Estimates for ideal, clean interfaces

hexagonal Sc₅Si₃ (0001)/MAX-phase Ti₂GaN (0001) interface by estimated r²SCAN+rVV10 => work of separation per unit area 3.8 J/m²
tetragonal copper indium diselenide (101)/antifluorite sodium telluride (110) interface by estimated r²SCAN+rVV10 => work of separation per unit area 0.6 J/m²
I4/mmm TiAl3(112) on Fd-3m HfMo2(110) by estimated r²SCAN+rVV10 => work of separation per unit area 3.9 J/m²
fluorite thorium dioxide (110)/mullite-type Bi₂Al₄O₉ (010) interface by estimated r²SCAN+rVV10 => work of separation per unit area 0.9 J/m²
orthorhombic scandium monosilicide (001)/tetragonal iron platinum (100) interface by estimated r²SCAN+rVV10 => work of separation per unit area 4 J/m²
Fm-3m Au(110) on P21/c XeF4(10-2) by estimated r²SCAN+rVV10 (remark: this method failed a lab check: work of separation) => work of separation per unit area 1 J/m²
hexagonal Ta₄AlC₃ (0001)/hexagonal thulium (101̄1) interface by estimated r²SCAN+rVV10 => work of separation per unit area 3.4 J/m²
hexagonal niobium diboride (101̄1)/hexagonal gallium nitride (101̄0) interface by estimated r²SCAN+rVV10 (remark: this method failed a lab check: work of separation) => work of separation per unit area 1.7 J/m²
hcp thallium (101̄1)/rhombohedral ScAlCO (011̄2) interface by estimated r²SCAN+rVV10 (remark: this method failed a lab check: work of separation) => work of separation per unit area 0.7 J/m²
rhombohedral LaCuO₃ (101̄4)/orthorhombic silicon disulfide (110) interface by estimated r²SCAN+rVV10 (remark: this method failed a lab check: work of separation) => work of separation per unit area 0.2 J/m²
D03 LaMg₃ (110)/cubic lithium bromide (110) interface by estimated r²SCAN+rVV10 (remark: this method failed a lab check: work of separation) => work of separation per unit area 0.5 J/m²
orthorhombic Pd₃S (111)/rhombohedral PdCoO₂ (011̄2) interface by estimated r²SCAN+rVV10 => work of separation per unit area 1.9 J/m²
tetragonal zirconium dihydride (101)/CsCl-type NdCd (110) interface by estimated r²SCAN+rVV10 => work of separation per unit area 1.8 J/m²
P63/mmc AlTi4N3(0001) on I-42d ZnSnSb2(110) by estimated r²SCAN+rVV10 (remark: this method failed a lab check: work of separation) => work of separation per unit area 2.7 J/m²
hexagonal cobalt (101̄0)/tetragonal titanium aluminide (110) interface by estimated r²SCAN+rVV10 => work of separation per unit area 4.2 J/m²
cubic lithium sulfide (110)/rhombohedral RbTmS₂ (0001) interface by estimated r²SCAN+rVV10 => work of separation per unit area 0.2 J/m²